Estimates, from a fitted model

Columns: ML-estimated enthalpy of formation from the elements [eV per atom]; ML-estimated highest phonon frequency ω_max [cm⁻¹]; ML-estimated bulk modulus [GPa]; ML-estimated Debye temperature [K]
Rb2NaLaCl6 = -2.44, 259, 18.5, 190
calcium barium lithium germanide Ca3Ba2Li6Ge4 = -0.52, 355, 33.7, 290
intermetallic Mg5Pb3 = -0.14, 205, 38.2, 220
Ni2SiH2O5 = -1.78, 2475, 92, 560
potassium cadmium iodide KCdI3 = -1.10, 162, 15.7, 120
RbI0.3Br0.7Cl2 [R-3m, rhombohedral] = -1.31, 288, 12.1, 140
zinc carbide Zn2C = 0.15, 438, 142, 510
sodium titanium oxide Na2TiO3 = -2.68, 766, 65, 470